Estimates, from a fitted model

# ML-estimated lattice parameter c [Å]; ML-estimated bulk modulus [gigapascals]; ML-estimated Debye temperature Θ_D [K]
Ba₄Sb₂S (I4/mmm) 20.27 32.1 175
AlNdSCl₄ (I4̄) 8.25 28.4 220
In₁.₈Ga₀.₂S₃ (I4₁/amd) 20.95 60 253
NaCeTe₂ (R3̄m) 19.37 29.2 172
LuRbTe₂ (R3̄m) 26.01 30.8 172
TlAgS₂ (I4̄m2) 12.13 45.2 166
NaCeSe₂ (R3̄m) 18.41 39.4 224
NdGe₃Pd (I4mm) 10.69 97 274
NdPdSc (P6̄2m) 4.508 73 194
V₁.₁₃Se₁.₃₅Te₀.₆₅ (P3̄m1) 8.62 43.3 200
CaIn9Co (P63/mmc) 8.55 52 185
KGd₃F₁₀ (P6₃mc) 9.95 78 336
I3Pb2S2 (R-3m) 14.99 17.8 117
CCoMn₂ (P6₃/mmc) 8.95 169 485
NiFe₂O₃F₂ (P31m) 7.39 142 487
Yb5P12Rh19 (P-62m) 3.625 191 311
Mn₂As₁.₉ZnSi₀.₁ (P3̄m1) 7.20 54 270
MnPPt₃.₃₇Pd₁.₆₃ (P4/mmm) 6.45 197 249
Hf₃Al₁.₀₁Si₀.₉₉ (P4/mbm) 3.938 129 325
FeV₄Cl₄ (P6₃) 6.00 46.1 282
HfNi2.76Co0.24 (P63/mmc) 10.95 191 369
CaC₂S₂(OBr)₆ (R3̄) 12.79 8.9 149